# Approximate values from a learned model for possibly hypothetical materials (not calculations)

We ran ML-DFT (r2SCAN) on HfAgAu4 (No. 12) and found that its E_form is -0.33 eV/atom.

We ran ML-r2SCAN+U on CsAlO2 (Fd-3m) and found that its E_form is -2.84 eV/atom.

When La12Co5S (No. 12) is calculated with ML-r2SCAN+rVV10, the E_form is -0.20 eV/atom.

We ran ML-DFT (r2SCAN) on AuSc2GaO5 (P21/c) and found that its E_form is -2.69 eV/atom.